Estimated by a model fitted to DFT

ML-predicted HSE06 gives the nearest-neighbour pair of a single Li atom replacing Al and one La atom in place of a host Al atom in α-Al2O3 in R-3c a binding energy of the complex formed via La_Al(0) + Li_Al(-1) → La_Al–Li_Al(-1) of 0.94 eV. ML-estimated HSE06 gives a complex of Ga substituting for Ge and a Sc atom occupying a Ge site in quartz-type GeO2 a binding energy (attraction positive) for Ga_Ge(0) + Sc_Ge(0) → Ga_Ge–Sc_Ge(0) of 1.02 eV.